| compound | symmetry | functional | magnetic moment [Bohr magnetons per atom] |
|---|---|---|---|
| CoBi(NH3)2(OH)6 | P-1 | ML-r2SCAN+rVV10 | 0.00 |
| Zn2PH | R-3m | ML-r2SCAN+rVV10 | 0.00 |